{"compound": "CdRu/a-HfSiO₄, with 4.5 interfacial O atoms per nm²", "method": "ML-r2SCAN meta-GGA", "remark": "a learned potential made the glass", "work of separation with slabs frozen at the interface geometry [J/m²]": 1.55}
{"compound": "largely disordered PbRu/a-Al₂O₃, with 2 interfacial O atoms per nm²", "method": "ML-r2SCAN meta-GGA", "remark": "a learned potential made the glass", "work of separation with slabs frozen at the interface geometry [J/m²]": 1.24}
{"compound": "CuZn/a-ZrO₂, with 2 interfacial O atoms per nm²", "method": "ML-r2SCAN meta-GGA", "remark": "a learned potential made the glass", "work of separation with slabs frozen at the interface geometry [J/m²]": 2.15}
{"compound": "Ni₃Ru/a-HfO₂, with 2 interfacial O atoms per nm²", "method": "ML-r2SCAN meta-GGA", "remark": "a learned potential made the glass", "work of separation with slabs frozen at the interface geometry [J/m²]": 2.28}
{"compound": "Sr₃Sc/a-SiO₂", "method": "ML-r2SCAN meta-GGA", "remark": "a learned potential made the glass", "work of separation with slabs frozen at the interface geometry [J/m²]": 3.28}
{"compound": "crystalline TaZr on amorphous ZrO2", "method": "ML-r2SCAN meta-GGA", "remark": "a learned potential made the glass", "work of separation with slabs frozen at the interface geometry [J/m²]": 4.05}
{"compound": "largely disordered Ag₃Ru/a-HfO₂", "method": "ML-r2SCAN meta-GGA", "remark": "a learned potential made the glass", "work of separation with slabs frozen at the interface geometry [J/m²]": 0.98}
{"compound": "crystalline In₃Pt/a-ZrO₂, with 7 interfacial O atoms per nm²", "method": "ML-r2SCAN meta-GGA", "remark": "a learned potential made the glass", "work of separation with slabs frozen at the interface geometry [J/m²]": 2.89}
{"compound": "crystalline Mo₃Sc/a-Al₂O₃", "method": "ML-r2SCAN meta-GGA", "remark": "a learned potential made the glass", "work of separation with slabs frozen at the interface geometry [J/m²]": 3.52}
{"compound": "BaNb on amorphous HfO2 with 7 O/nm² between them", "method": "ML-r2SCAN meta-GGA", "remark": "a learned potential made the glass", "work of separation with slabs frozen at the interface geometry [J/m²]": 2.67}
{"compound": "Nb₃Ni/a-Al₂O₃", "method": "ML-r2SCAN meta-GGA", "remark": "a learned potential made the glass", "work of separation with slabs frozen at the interface geometry [J/m²]": 2.57}
{"compound": "crystalline Au₃Ta/a-ZrO₂", "method": "ML-r2SCAN meta-GGA", "remark": "a learned potential made the glass", "work of separation with slabs frozen at the interface geometry [J/m²]": 2.29}